Surrogate-model predictions

Within surrogate HSE06, a complex of substitutional Ta on the Hf site and the C_i defect at nearest-neighbour separation in monoclinic HfO2 (P21/c) (remark: shallow levels aren't counted) is found to have a ε(-2/-3) − E_V of 5.41 eV.
F on O's site next to P on O's site in α-quartz SiO2 was studied in estimated HSE06 (remark: shallow levels aren't counted), where its ε(0/-2) above the valence band maximum equals 6.7 eV.
Within ML-HSE06, the C-on-O substitution next to one O atom in an interstitial position in monoclinic ZrO2 (P21/c) (remark: shallow levels aren't counted) is found to have a ε(+2/0) above the valence band maximum of 3.42 eV.
Ag in place of one Si atom paired with a Cl interstitial in Si-I was studied in surrogate HSE06 (remark: shallow levels aren't counted), where its transition level above valence band (+1/0) equals 0.38 eV.
Within ML-HSE06, the Ti_Ga substitutional defect as a nearest neighbour of the C_Ga substitutional defect in β-Ga2O3 (C2/m) (remark: shallow levels aren't counted) is found to have a thermodynamic charge transition level (+2/+1) from the valence band of 3.28 eV.
Within ML-HSE06, the Cu_i defect adjacent to the V_O defect in corundum (Al2O3) (remark: shallow levels aren't counted) is found to have a (+1/0) level measured from the valence band maximum of 6.73 eV.
Within surrogate HSE06, the Re-on-Zr substitution immediately neighbouring the I-on-O substitution in HfZrO4 (Pc) (an ordered alloy) (remark: shallow levels aren't counted) is found to have a location of ε(+8/+6) above the valence band edge of 0.16 eV.
Interstitial N immediately neighbouring the Be-on-Si substitution in 4H-SiC (P63mc) was studied in ML-estimated HSE06 (remark: shallow levels aren't counted), where its E(+2/+1) − E_VBM equals 0.13 eV.
Within estimated HSE06, the Sb-on-Ga substitution paired with B on the Ga sublattice at nearest-neighbour distance in wurtzite GaN (remark: shallow levels aren't counted) is found to have a transition level above valence band (+2/0) of 3.16 eV.
Within ML-HSE06, the C_Ge-Nb_Ge complex in α-quartz GeO2 (P3121) (remark: shallow levels aren't counted) is found to have a position of the 0/-1 level above the VBM of 5.31 eV.